Machine-learning estimates, not calculations

ML-predicted r2SCAN+rVV10 predicts that a tetragonal NbPd₃(112)/rhombohedral LiCoO₂(101̄4) stack (remark: this method failed a lab check: work of separation) has an ideal work of separation of 2.5 J/m^2. ML-predicted r2SCAN+rVV10 predicts that I4/mcm Zr2Si(101) on P63mc GaN(11-20) (remark: this method failed a lab check: work of separation) has an ideal work of separation of 2.5 J/m^2. ML-predicted r2SCAN+rVV10 gives Sr$_{3}$SiO(100) on Cs$_{2}$ZrCl$_{6}$(110) an ideal work of separation of 0.4 J/m^2. ML-predicted r2SCAN+rVV10 gives hexagonal La(0001) on Hf$_{3}$AlN(021) an ideal work of separation of 2.5 J/m^2. ML-predicted r2SCAN+rVV10 predicts that P-6m2 NbN(10-10) on F-43m BeSe(100) (remark: this method failed a lab check: work of separation) has an ideal work of separation of 0.9 J/m^2. ML-predicted r2SCAN+rVV10 predicts that P63/mcm Hf5Si3(10-10) on Pm-3m HoMg(110) has an ideal work of separation of 2.9 J/m^2. ML-predicted r2SCAN+rVV10 gives BaPd(010) on KHgF$_{3}$(110) (remark: this method failed a lab check: work of separation) an ideal work of separation of 3 J/m^2. ML-predicted r2SCAN+rVV10 gives Sr(0001) on TaB$_{2}$(10-11) an ideal work of separation of 1.8 J/m^2.